Machine-learned estimates follow: all values approximate what the named method would give, and none is a calculation or measurement. Some random noise has been added.

In the ML-DFT (r2SCAN) description of Ag(111) in contact with LaInO₃(010) across an interface containing 4.9 N atoms per square nanometre (remark: not checked against measurements), the relaxed separation work is about 0.6 J m-2.
The ML-hybrid DFT (HSE06) data give the pairing energy (> 0 is attractive) for neutral defects for a defect pair of a substitutional Au dopant and a substitutional Sr dopant (AuSi–SrSi) in Si (silicon) as 1.72 eV.
The ML-DFT (r2SCAN) prediction for the relaxed interfacial work of separation of Na(110) in contact with Sc₂O₃(110) across an interface containing N at a coverage of 1.25 ML (remark: not checked against measurements) is 1.0 J m-2.
The ML-hybrid DFT (HSE06) binding energy (positive if they attract) (between neutral defects) for the (Cl(O) + Ag(i)) complex in rhombohedral LaAlO3 is 0.19 eV.
Result for the PtTe₂/Si(110) heterointerface hosting the Zn_Si substitutional defect (remark: an idealized interface), ML-DFT (r2SCAN) level, segregation energy (final minus initial energy as the dopant leaves the semiconductor interior for the best interface site): -1.7 eV.
For the Ag(001)/polar orthorhombic hafnia-structured HfO₂(210) boundary decorated with a sheet density of 4.4e14 Cr atoms per cm² (remark: this method failed a lab check: a work of adhesion's change between two substrates), the relaxed adhesion energy (work per area to split the interface, minimized over which surface keeps the impurity) expected from ML-r2SCAN+rVV10 is 1.2 J m-2.
For reference, the ML-hybrid DFT (HSE06) pair binding strength (energy by which the neutral pair lies below its separate neutral constituents) for F on the Se sublattice as a nearest neighbour of one As atom in place of a host Se atom in 1L-WSe₂ is about 1.9 eV.
For Bi incorporated on the S sublattice next to a Ta interstitial defect in zinc-blende ZnS, the pair binding energy (positive = bound) for neutral pair from neutral constituents at the ML-hybrid DFT (HSE06) level of theory is 3.7 eV.
Turning to Li at an interstitial site at the boundary between Si(111) and a film of RhGa (relaxed from COD 1540930) (remark: an idealized interface), the ML-DFT (r2SCAN) segregation energy (energy change on moving the dopant from inside the semiconductor to its most stable interface site) amounts to -0.76 eV.
Question: For a complex of copper replacing silicon and nickel at an interstitial site in zinc blende SiGe (long-range-ordered alloy), what is the complex binding energy (positive = bound) for neutral pair from neutral constituents in ML-hybrid DFT (HSE06)? Answer: about 1.9 eV.
The value we adopt for the ML-hybrid DFT (HSE06) E_b (neutral defects, isolated defects minus complex) of Si on Hf's site next to interstitial Nb in monoclinic HfO2 (P21/c) is about 3.4 eV.
The relaxed film-substrate work of separation for the interface between Pd(001) and NbN(001) containing Cl at a dose of 7.2e14 cm^-2 (remark: not checked against measurements), according to ML-DFT (r2SCAN), is 0.8 J m-2.
The short answer is that the ML-hybrid DFT (HSE06) interstitial detachment energy (cost of moving the added interstitial far from the cluster, all species neutral) for the Ti_i defect bound to the vacancy-dopant cluster As4V in diamond cubic Si (Fd-3m) is 1.29 eV.
For the trapping energy (energy released when the neutral cluster binds one more neutral interstitial) for a single ZnV defect in diamond-cubic germanium with a single Ta interstitial attached, the ML-hybrid DFT (HSE06) value is 3.0 eV.
The ML-r2SCAN+rVV10 prediction for the relaxed separation work (lower of the values for leaving the impurity on the film or on the substrate) of the TiAl(101)/baddeleyite-structured HfO₂(111) interface with 5.1 atoms/nm² of Cl (remark: this method failed a lab check: a work of adhesion's change between two substrates) is about 0.3 J m-2.
